Surrogate-model predictions

## TaN (10-10) (P-6m2) on top of rhombohedral Ni<sub>3</sub>S<sub>2</sub> (10-11)
ML-r²SCAN+rVV10 results
ideal work of separation: 1.17 J m-2

## rhombohedral KNdTe<sub>2</sub> (10-11) on top of InSe (0001) (P6<sub>3</sub>/mmc)
ML-r²SCAN+rVV10 results
ideal work of separation: 0.19 J m-2

## cubic PdCu<sub>3</sub> (100) on top of cubic Nb<sub>3</sub>Pt (100)
ML-r²SCAN+rVV10 results
ideal work of separation: 4.27 J m-2

## cubic Laves phase ScNi<sub>2</sub> (110) on top of cubic Laves phase ZrW<sub>2</sub> (110)
ML-r²SCAN+rVV10 results
ideal work of separation: 4.77 J m-2